Values estimated by a neural network (not calculations)

Compound & Space group & Case & Method & Result \\
\hline
Ga$_{4}$FeCuO$_{8}$ & I$\bar{4}$m2 & - & ML-HSE06 & estimated energy band gap 1.3 eV \\
Mg$_{7}$HgTe$_{8}$ & F$\bar{4}$3m & migration of the magnesium vacancy, ion charge: 2, path: the easiest & ML-HSE06 on a learned potential's paths & migration barrier E$_{m}$ 0.8 eV \\